Surrogate-model predictions

compound & theory & remark & work of separation [J/m²] \\
\hline
Cu(001) on VB(101) (CrB structure) & surrogate r2SCAN+rVV10 & this method has passed no lab check, and failed one on pairs that react & 3.45 \\
tetragonal NbAs (001)/monoclinic NbSe₃ (001) & surrogate r2SCAN+rVV10 & - & 3.51 \\
orthorhombic PdGe (101)/hexagonal Mg (0001) & surrogate r2SCAN+rVV10 & - & 2.12 \\
monoclinic NbTe₂ (201̄)/rhombohedral ZnPtF₆ (011̄2) & surrogate r2SCAN+rVV10 & this method failed a lab check: work of separation & 0.35 \\
face-centered cubic Al (100)/hexagonal PdTe (101̄0) & surrogate r2SCAN+rVV10 & - & 1.8 \\
tetragonal SrGa₄ (101)/tetragonal Bi₂O₂Se (101) & surrogate r2SCAN+rVV10 & this method failed a lab check: work of separation & 1.02 \\
cubic LaPt₂ (100)/rhombohedral CaGa₂As₂ (101̄4) & surrogate r2SCAN+rVV10 & this method failed a lab check: work of separation & 1.64 \\
cubic Fe (110)/B1 LiH (100) & surrogate r2SCAN+rVV10 & this method failed a lab check: work of separation & 1.34 \\
tetragonal Si₃Ge (110) [diamond structure (100)]/monoclinic HfSe₃ (001) & surrogate r2SCAN+rVV10 & - & 0.4 \\
cubic YPd₃ (111)/SiO₂ (101) (I4̄2d) & surrogate r2SCAN+rVV10 & this method failed a lab check: work of separation & 2.43 \\
C49 ZrSi₂ (001)/cubic GaP (110) & surrogate r2SCAN+rVV10 & this method failed a lab check: work of separation & 1.26 \\
P6222 NbSi2(0001) on P63/mmc Mg(0001) & surrogate r2SCAN+rVV10 & - & 2.06 \\